Within ML-r2SCAN, HfNi12Sn3 (P4/mmm) is found to have a daylight transmission at 10 nm thickness of 25.0 %.
Within ML-r2SCAN, Ta3CoPd2 (P21/m) is found to have a daylight transmission at 10 nm thickness of 19.2 %.
Hf5P2 (C2/c) was studied in ML-r2SCAN, where its daylight transmission at 10 nm thickness equals 24.0 %.
Y3AuAl3Si2 (P-62m) was studied in ML-r2SCAN, where its daylight transmission at 10 nm thickness equals 19.4 %.
Within ML-r2SCAN, Li9La12Zr6Zn19Au2 (I4mm) is found to have a daylight transmission at 10 nm thickness of 23.5 %.
Within ML-r2SCAN, CrNi8Sb3Pd24 (Pbcm) is found to have a daylight transmission at 10 nm thickness of 22.9 %.
Within ML-r2SCAN, Zr3Al2Ga3Rh5Au3 (C2/m) is found to have a daylight transmission at 10 nm thickness of 23.1 %.
Within ML-r2SCAN, Mg5RuAu4 (P4/mmm) is found to have a daylight transmission at 10 nm thickness of 24.3 %.
TiSiTe (P-3m1) was studied in ML-r2SCAN, where its daylight transmission at 10 nm thickness equals 29.3 %.
Within ML-r2SCAN, Sc8Ga3Si4S (R-3m) is found to have a daylight transmission at 10 nm thickness of 28.6 %.
ZrNb3V2 (P63/mmc) was studied in ML-r2SCAN, where its daylight transmission at 10 nm thickness equals 16.4 %.
Within ML-r2SCAN, Ca3LaZn4Ga4 (P-3m1) is found to have a daylight transmission at 10 nm thickness of 28.0 %.
K2Er9Ga15Cu10 (Cmcm) was studied in ML-r2SCAN, where its daylight transmission at 10 nm thickness equals 24.1 %.
YAg2Zn2Ga2 (R-3m) was studied in ML-r2SCAN, where its daylight transmission at 10 nm thickness equals 32.1 %.
Within ML-r2SCAN+rVV10, Hg2BiAuTe2O3 (Pmmn) is found to have a daylight transmission at 10 nm thickness of 51.4 %.
Within ML-r2SCAN, Ta2Nb2Sb3 (R-3m) is found to have a daylight transmission at 10 nm thickness of 23.2 %.